Values estimated by a neural network for materials that may not exist:

crystal, space group, case, functional, remark, result
orthorhombic Sb2S3(100) on a cubic CdTe(111)B substrate, -, -, ML-r²SCAN+rVV10 with HSE06 band edges, -, hole barrier from the film into the substrate -0.9 eV
HfSn2O6, C2/c, -, ML-G0W0 with spin-orbit coupling, -, estimated band-gap energy 4.6 eV
CsTl2Br7, No. 163, -, ML-r²SCAN+rVV10, without LO-TO splitting, highest Γ-point phonon frequency 200 cm-1
La2Co2Si, No. 15, -, ML-HSE06, -, estimated band-gap energy 0.0 eV
"amorphous Al–Ge–Se (38 at.% Al, 41 at.% Ge and 21 at.% Se)", -, -, ML-r²SCAN, a learned potential made the glass, static relative permittivity εr 15
Na4CuAgAs2, No. 12, Ag self-interstitial, ML-r²SCAN+rVV10 with HSE06 band edges, further charges may be stable, (+/0) donor level above the valence band 1.1 eV
"cubic SrSe(100) on a trigonal SiO2(10-11) substrate, coincidence cell 3", -, -, ML-r²SCAN+rVV10 with HSE06 band edges, -, hole barrier from the film into the substrate 3.2 eV
amorphous Ge0.4Y0.36Ti0.16Al0.08Ox, -, -, ML-r²SCAN with HSE06's shift, a learned potential made the glass; this method failed a lab check, estimated optical band gap (Tauc) 4.6 eV
InBH4, No. 62, -, ML-r²SCAN0, -, optical dielectric constant 3.6
GaP(110) contacted by TiCu2Al, -, -, ML-r²SCAN with HSE06 band edges, this method failed a lab check, φBn 1.1 eV
Y3Pt on top of a-SiO2, -, -, ML-r²SCAN, a learned potential made the glass; this method failed a lab check, effective work function 3.2 eV
amorphous Hf0.71Pb0.29Ox, -, -, ML-r²SCAN+rVV10, a learned potential made the glass, formation energy -3.2 eV atom⁻¹
KHgAlF6, No. 1, -, ML-r²SCAN and HSE06, -, total (electronic + ionic) dielectric constant 8
In5P4Pt16Au15, No. 111, -, ML-r²SCAN, -, modulus of elasticity in shear 34 GPa
"amorphous Te–Se–S (18 at.% Te, 78 at.% Se and 4 at.% S)", -, -, an ML model of a learned potential, -, mass density (ρ) 4.4 g cm⁻³
MgZrN2, No. 166, -, "ML-HSE06 with spin-orbit coupling where it matters, over all directions", -, electron effective mass 0.4 m_0
LaAlO3/CaSnO3 on CaTiO3(001), -, -, an ML model of a dielectric-dependent hybrid+SOC, this method failed a lab check, electron barrier from the first layer into the second layer -1.0 eV
Ba2ZnO3, No. 15, La substituting for Zn, ML-HSE06, further charges may be stable, (0/−) acceptor level above the valence band 4.0 eV
Mg11V5O16, R-3m, -, ML-r²SCAN+U, without LO-TO splitting, highest Γ-point phonon frequency 638 cm-1
"amorphous Si-Ge-B-O-N (cation ratio Si:Ge:B = 58:33:9, N/(N+O) = 0.27)", -, -, ML-r²SCAN, a learned potential made the glass, static relative permittivity εr 5.7
AlGaSb2(110) contacted by VRh, -, -, ML-r²SCAN with HSE06 band edges, this method failed a lab check, φBn 0.5 eV
TiTaF7, No. 107, "neutral vacant Ti site, Ti-rich conditions", ML-r²SCAN+U, -, formation energy E_f 3.0 eV
PtAu4Zn5, No. 123, -, ML-r²SCAN, -, estimated band-gap energy 0.0 eV
LiTaSn6Se9 (130), No. 63, -, ML-r²SCAN, -, surface energy σ 0.1 J m⁻²